Note: every value here is a machine-learned estimate of the named method's result; none was calculated or measured. Some random noise has been added.

The binding energy of the complex (positive means attraction) for neutral defects obtained with ML-estimated HSE06 hybrid DFT for a Co interstitial defect adjacent to an O interstitial defect in α-germanium is about 0.4 eV.
Entry for the iridium (001)/rock salt-type titanium nitride (001) interface with F at 1/3 monolayer coverage (remark: not checked against measurements): ML-estimated r2SCAN meta-GGA relaxed work of separation (cost per unit area of detaching the film, with the impurity on the more favourable face) = about 0.3 J/m2.
For the complex formed by Ni at a substitutional site and interstitial H (Ni_Si–H_i) in Si, the E_bind for neutral defects (energy released on pairing) expected from ML-estimated HSE06 hybrid DFT is 1.97 eV.
The ML-estimated r2SCAN meta-GGA number for the energy of segregation (dopant at the optimal interface site minus dopant in the semiconductor) of P on a host lattice site placed at the lithium (bcc)-on-germanium (111) interface (remark: an idealized interface) is -1.2 eV.
We consider a nearest-neighbor C_{i}–N_{i} pair in hexagonal lanthanum(III) oxide (P-3m1), for which the ML-estimated HSE06 hybrid DFT binding energy for neutral pair from neutral constituents (positive means attraction) is 3.2 eV.
If you need the binding energy E<sub>b</sub> (neutral defects, isolated defects minus complex) for W on Si's site next to interstitial Ta in zinc-blende SiGe (F-43m, an ordered alloy), ML-estimated HSE06 hybrid DFT gives 2.4 eV.
Estimated association energy for neutral pair from neutral constituents (isolated defects minus complex) for a pair made of Br substituting for Si and the Nb interstitial in zinc-blende SiGe (No. 216, atomically ordered alloy) (ML-estimated HSE06 hybrid DFT): 1.53 eV.
Q: What is the ML-estimated HSE06 hybrid DFT binding energy (positive if they attract) (between neutral defects) for the Cu_Zn–Br_Se complex in cubic zinc monoselenide? A: 2.6 eV.
